Approximate values from a learned model for materials that may not exist (not first-principles results):

[ML-r2SCAN+rVV10] amorphous Sr57Si33Ta10 oxide (remark: a learned potential made the glass): formation energy = -3.24 eV per atom
[ML-r²SCAN] Pt2AlSb3 (P21), (001) surface: work function = 4.70 eV
[ML-r²SCAN] K3TlF6 (P-1): CBM effective mass = 0.96 m₀
[ML-r²SCAN] Mg2GaN (P6_3/mmc): modulus of rigidity (G) = 33.4 GPa
[ML-r2SCAN+rVV10] trinickel phosphide (110) [I-4]/diiridium phosphide (100) [Fm-3m] stack (remark: this method failed a lab check): W_sep = 4.14 J/m2
[ML-r2SCAN+rVV10] hafnium monosilicide (210) [Pnma]/magnesium bromide (0001) [P-3m1] stack (remark: this method failed a lab check): W_sep = 0.30 J/m2
[ML-r²SCAN] CoY/amorphous zirconia stack, with 2 interfacial O atoms per nm² (remark: a learned potential made the glass): unrelaxed interfacial separation energy per unit area = 3.90 J/m2
[ML-r2SCAN+rVV10] platinum(111) [Fm-3m]/barium magnesium tungstate (100) [Fm-3m] stack (remark: this method failed a lab check): W_sep = 1.47 J/m2
[ML-r2SCAN+D4] InI (Cmcm), (111) surface: surface formation energy = 0.20 J/m2
[ML-r²SCAN] TlSi/amorphous zirconia stack (remark: a learned potential made the glass): unrelaxed interfacial separation energy per unit area = 0.68 J/m2
[ML-r²SCAN] Co8Ni11Sn4 (Pmm2): bare plasma frequency ωpl = 4.10 eV
[ML-r2SCAN+U] In2MoO5 (Cmmm) (remark: without LO-TO splitting): top zone-centre optical mode = 728 cm⁻¹